According to an ML model of the study of a defect (r²SCAN, against HSE06's band edges), interstitial H in ordered Ge<sub>0.25</sub>Si<sub>0.75</sub> (P-4m2, #115) (remark: further charges may be stable) has an energy of formation of the defect with the Fermi energy at the gap centre, in the growth limit that favours it of 2.12 eV.
At the ML-r²SCAN+rVV10 with HSE06 band edges level, N on the Se site in TeSe (P1, #1) (at the defect's most favorable μ limit) (remark: further charges may be stable) shows a formation energy (E<sub>F</sub> = E<sub>g</sub>/2) of 3.40 eV.
According to ML-r²SCAN with HSE06 band edges, an O monovacancy in Sn<sub>2</sub>Nb<sub>2</sub>O<sub>7</sub> (P1, #1) (at the defect's most favorable μ limit) (remark: further charges may be stable) has a formation energy (E<sub>F</sub> = E<sub>g</sub>/2) of 1.19 eV.
At the ML-r²SCAN+rVV10 with HSE06 band edges level, a Sb monovacancy in KNaSb<sub>2</sub>Se<sub>4</sub> (P1, #1) (at the defect's most favorable μ limit) (remark: further charges may be stable) shows a formation energy (E<sub>F</sub> = E<sub>g</sub>/2) of 0.80 eV.
According to an ML model of the study of a defect (r²SCAN, against HSE06's band edges, with one trapped carrier's self-interaction removed), Br on the Se site in Cd<sub>2</sub>ZnSe<sub>3</sub> (Imm2, #44) (remark: further charges may be stable) has an energy of formation of the defect with the Fermi energy at the gap centre, in the growth limit that favours it of -0.14 eV.
At the ML-r²SCAN+rVV10 with HSE06 band edges level, As on the S site in Pd<sub>3</sub>P<sub>2</sub>S<sub>8</sub> (P-3m1, #164) (at the defect's most favorable μ limit) (remark: further charges may be stable) shows a formation energy (E<sub>F</sub> = E<sub>g</sub>/2) of 1.40 eV.
According to an ML model of the study of a defect (r²SCAN+rVV10, against HSE06's band edges), interstitial H in Cu<sub>2</sub>BeSiTe<sub>4</sub> (I-4, #82) (remark: further charges may be stable) has an energy of formation of the defect with the Fermi energy at the gap centre, in the growth limit that favours it of 1.54 eV.
At the ML model of the study of a defect (r²SCAN, against HSE06's band edges) level, F on S's site in SrCa2CdS4 (Cmmm) (remark: further charges may be stable) shows an energy of formation of the defect with the Fermi energy at the gap centre, in the growth limit that favours it of 0.66 eV.
According to ML-r²SCAN with HSE06 band edges, N on S's site in Rb4MgZn2TeS5 (P-1) (in the growth that favours it most) (remark: further charges may be stable) has a formation energy (E<sub>F</sub> = E<sub>g</sub>/2) of 3.24 eV.
At the ML-r²SCAN with HSE06 band edges level, F on the O site in Al<sub>2</sub>SiO<sub>5</sub> (P-1, #2) (at the defect's most favorable μ limit) (remark: further charges may be stable) shows a formation energy (E<sub>F</sub> = E<sub>g</sub>/2) of 0.70 eV.
According to ML-r²SCAN with HSE06 band edges, Bi on the S site in Ba<sub>3</sub>As<sub>2</sub>S<sub>8</sub> (P2<sub>1</sub>/c, #14) (at the defect's most favorable μ limit) (remark: further charges may be stable) has a formation energy (E<sub>F</sub> = E<sub>g</sub>/2) of 2.75 eV.
At the ML model of the study of a defect (r²SCAN, against HSE06's band edges) level, Li on the Sn site in TiSn<sub>7</sub>O<sub>16</sub> (Immm, #71) (remark: further charges may be stable) shows an energy of formation of the defect with the Fermi energy at the gap centre, in the growth limit that favours it of 3.63 eV.